Surrogate-model predictions for possibly hypothetical materials

Mg2CrN3 [P-1] | ML-r2SCAN, quasi-harmonic to first order | mean linear thermal expansion coefficient at 300 K from r2SCAN 9 ppm/K
a-HfTaOx (Hf:Ta = 52:48) | ML-r2SCAN with HSE06's shift (remark: a learned potential made the glass; this method failed a lab check) | estimated Tauc gap energy ET 4.8 eV
LiInSe2 [I-42d], (110) surface | ML-r2SCAN | energy of oxygen adsorption with the regularized-restored SCAN (r²SCAN) functional 1.7 eV
amorphous Ge18Si5Se77 | ML-r2SCAN+rVV10 (remark: a learned potential made the glass) | ΔE_form -0.1 eV per atom